Q: What does ML-DFT-r2SCAN give for Pd2Pt8Si in C2/m, monoclinic?
A: The interconnect figure of merit ρλ is 11 ×10⁻¹⁶ Ω m².

Task: estimate the ML-r²SCAN+rVV10 with HSE06 band edges result for SrSiO3(11-1) (C2/c) on a GaN(10-10) (P63mc) substrate.
Answer: CBM of the film relative to the substrate 1.2 eV

Task: estimate the ML-DFT-r2SCAN result for pyrochlore samarium dititanate.
Answer: Froehlich coupling parameter of the electron polaron 2.7

Task: estimate the ML-DFT-r2SCAN result for RbMg(NO2)3 in R3, rhombohedral.
Answer: magnitude of the hydrostatic piezoelectric strain constant 0.4 pC/N